Estimates, from a fitted model

Columns: ML-estimated lattice constant a [Å]; ML-estimated Young's modulus [GPa]; ML-estimated Debye temperature θ_D [kelvin]; ML-estimated highest optical phonon frequency [cm⁻¹]
tetragonal LaGa5Ni (P4/mmm, #123): 4.296 122 336 244
tetragonal SmSb1.15Te0.85 (P4/nmm, #129): 4.397 86 227 170
CaCu1.86As0.2P1.8 (I4/mmm): 3.967 122 331 368
cubic Nd2.82Ce0.18SnAs (Pm-3m, #221): 6.72 86 221 195
tetragonal Tl2HgO2 (I4/mmm, #139): 4.364 30.9 121 521
Sn0.97Ba0.03GeO3 (P4mm): 4.575 77 344 762
cubic Ca0.99Fe0.01O (Fm-3m, #225): 5.195 188 647 316
Ge3PdC (P63/mmc): 4.418 103 291 625
tetragonal CoTa1.36Nb0.64O6 (P42/mnm, #136): 4.738 218 474 895
rhombohedral DyIF (R-3m, #166): 3.962 44.6 173 319
cubic Rb2FeNiC6N6 (Fm-3m, #225): 9.14 61 340 1967
tetragonal CdTbBrO2 (I4/mmm, #139): 3.950 81 255 568
tetragonal CaFO3Sr2 (I4/mmm, #139): 4.065 117 417 557
cubic AgAs0.55Sb0.45S2 (Fm-3m, #225): 7.04 29.7 176 371
rhombohedral Bi8S0.9Se8.1 (R-3m, #166): 4.194 49.2 163 199
tetragonal GdCuSb2 (P4/nmm, #129): 4.257 75 213 185